Surrogate-model predictions

Crystal & Symmetry & Case & Theory & Result \\
\hline
wurtzite AlN & P63mc & interstitial H next to interstitial N & ML-predicted HSE06 hybrid DFT & E_bind (positive means attraction) for H_i[+] + N_i[+] -> (H_i–N_i)[2+] -0.21 eV \\
monoclinic HfO2 & - & Mn-Mn pair (Mn_Hf–Mn_i) & ML-HSE06 hybrid DFT & E_bind (positive means attraction) for Mn_Hf[-] + Mn_i[3+] -> (Mn_Hf–Mn_i)[2+] 2.16 eV \\
hexagonal GaN & - & vacancy-K pair (V_Ga–K_i) & ML-estimated HSE06 hybrid DFT & E_bind (positive means attraction) for neutral pair from neutral constituents 3.73 eV \\
diamond cubic Si & - & Pd-S pair (Pd_Si–S_Si) & ML-HSE06 hybrid DFT & E_bind (positive means attraction) for Pd_Si[0] + S_Si[+] -> (Pd_Si–S_Si)[+] 1.54 eV \\